## Mn<sub>18</sub>ZnIn (#65)
ML-r2SCAN meta-GGA results
absolute DOS spin polarization at E<sub>F</sub>: 2.1 %

## AgSnSc2 (R-3m)
ML-r²SCAN+rVV10 results
speed of sound (transverse waves): 2.29 km s⁻¹

## Ho<sub>4</sub>Ni<sub>3</sub>O<sub>10</sub> (#64)
ML-r²SCAN+U results
ε<sub>1</sub> at 633 nm: 2.4

## La<sub>3</sub>Ga<sub>17</sub>Ni<sub>7</sub>AgIr<sub>4</sub> (#129)
ML-r2SCAN meta-GGA results
minimum plasma frequency: 1.84 eV

## BaLaGa<sub>2</sub> (#123)
ML-r2SCAN meta-GGA results
maximum Drude plasma frequency: 4.41 eV

## BaLaMgNi9 (P-1)
ML-r2SCAN meta-GGA results
ρλ figure of merit along the worst transport axis: 27.7 ×10⁻¹⁶ Ω m²

## LiFe<sub>8</sub>Al<sub>7</sub> (#123)
ML-r2SCAN meta-GGA results
ρλ: 23.7 ×10⁻¹⁶ Ω m²

## GePbMo<sub>2</sub>O<sub>8</sub> (#1)
ML-r2SCAN meta-GGA results
average volume per atom: 13.3 Å³ per atom

## Ni<sub>8</sub>SbAs<sub>2</sub> (#12)
ML-r2SCAN meta-GGA results
density of states at the Fermi level: 0.540 per eV per atom

## La<sub>12</sub>CoNi<sub>6</sub> (#63)
ML-r2SCAN meta-GGA results
imaginary part of the dielectric constant due to interband transitions at 1 eV: 43.0

## Cd<sub>2</sub>SiTe<sub>4</sub> (#121)
ML-r²SCAN+rVV10 results
bulk-to-shear modulus ratio: 2.14

## Li<sub>2</sub>AgScCl<sub>6</sub> (#14)
ML-r²SCAN+rVV10 shifted to the HSE06 gap results
photon energy at which the direct absorption coefficient reaches 10 μm⁻¹: 4.86 eV

## Mn<sub>3</sub>Se<sub>2</sub>Te<sub>4</sub> (#156)
ML-r²SCAN+rVV10 results
magnetization: 0.499 T

## Y<sub>2</sub>VPt<sub>9</sub> (#123)
ML-r2SCAN meta-GGA results
R at λ = 550 nm: 59.0 %

## ScCrAl (#74)
ML-r2SCAN meta-GGA results
spin polarisation P(E<sub>F</sub>): 0 %

## Ti<sub>10</sub>Zn<sub>9</sub>Mo<sub>2</sub>PdAu (#65)
ML-r2SCAN meta-GGA results
crystal density: 7.38 g/cm^3